Surrogate-model predictions

ML-predicted HSE06 run on hafnium(IV) oxide (HfO2) in Pca21, (Y_{Hf}–Li_{i}) defect complex (remark: shallow levels aren't counted) finished: transition level above valence band (0/-2) = 5.61 eV